formula, symmetry, system, functional, remark, result
"junction between Al0.375Ga0.625As0.1875Sb0.8125 and GaAs1−xSbx (x = 0.3125), strained to GaSb (001)", -, -, ML-HSE06 + spin-orbit coupling, this method failed a lab check, conduction band discontinuity ΔEc (positive if higher in GaAs0.6875Sb0.3125) -0.73 eV
AuGeN, Pca2_1, (010) slab, ML-r²SCAN, -, E_surf 0.54 J m⁻²
Ga8As7P, F-43m, Co on Ga's site, ML-DD-RSH-CAM, further charges may be stable, (-/0) level relative to the valence band maximum 0.09 eV
LaSrIO6, P312, -, ML-r²SCAN, -, electron effective mass 0.75 m₀
Cs5LaTe5S3, R3, -, ML-HSE06, -, estimated energy gap 1.78 eV
Cu9Au2Zn, P4/mmm, -, ML-r²SCAN, -, bulk modulus K 157 GPa
P2Hf2O9, Cc, "(010) slab, from the bulk band edges", ML-r²SCAN, -, IP 8.50 eV
C10H12Cl2FeN4Mo2, P-1, "interchange of one N atom and one Mo atom, charge: 0", ML-r2SCAN+rVV10, -, formation energy of a close antisite pair 4.48 eV
1L-MoSSe (S side down)/NbSe2, -, -, ML-r2SCAN+rVV10, -, Wad (unrelaxed) 0.31 J m⁻²
Ag2Pd2PbS4O8, P-3m1, "(01-13) slab, from the bulk band edges", ML-HSE06, -, IP 6.31 eV
Rh12Ni5Mg, Immm, -, ML-r²SCAN, -, estimated energy gap 0.00 eV
BaBi2As2, I4/mmm, -, ML-r²SCAN, -, formation energy from the elements -0.47 eV per atom